compound  method  remark  estimated Tauc gap [eV]
amorphous Ti47Si36Sc17 oxide  ML-r2SCAN with HSE06's shift  a learned potential made the glass; this method failed a lab check  4.39
non-crystalline Si–Zr–O–N (36.1 at.% Si, 3.6 at.% Zr, 22.3 at.% O and 38 at.% N)  ML-r2SCAN with HSE06's shift  a learned potential made the glass; this method failed a lab check  3.76